Machine-learning estimates, not calculations

Crystal	Space group	Case	Functional	Result
rhombohedral perovskite LaAlO3	-	Nb at a site normally held by Al adjacent to a single S atom replacing O	estimated HSE06	defect-pair binding energy for Nb_Al(0) + S_O(0) → Nb_Al–S_O(0) 0.38 eV
Si-I	-	Fe at an interstitial site as a nearest neighbour of the Si_i defect	estimated HSE06	binding energy (positive if they attract) (Fermi level at mid-gap) 1.22 eV
m-HfO2	-	As on Hf's site next to interstitial N	estimated HSE06	binding energy (positive if they attract) (As_Hf(+1) + N_i(+2) → As_Hf–N_i(+3)) 0.4 eV
zinc-blende GaAs	-	nearest-neighbor pair of a Cu interstitial and substitutional Ta on the Ga sublattice	ML-predicted HSE06	binding energy associated with Ta_Ga(0) + Cu_i(-1) → Ta_Ga–Cu_i(-1) 0.54 eV
α-quartz GeO2	P3121	substitutional Hf on the Ge site paired with As on the Ge sublattice at nearest-neighbour distance	surrogate HSE06	binding energy for As_Ge(-1) + Hf_Ge(0) → As_Ge–Hf_Ge(-1) 0.76 eV
theta-Al2O3	-	one F atom in place of a host O atom and an interstitial K atom on neighbouring sites	ML-estimated HSE06	neutral complex dissociation energy 2.15 eV
α-quartz SiO2	-	extra Cr atom between lattice sites and B at a site normally held by Si side by side	estimated HSE06	stabilization energy of the pair in B_Si(-1) + Cr_i(+1) → B_Si–Cr_i(0) 1.86 eV
rock-salt MgO	-	single Be atom replacing Mg with Sn on the Mg sublattice as its nearest neighbour	ML-predicted HSE06	pair binding energy for a Fermi level at the conduction band's bottom 0.97 eV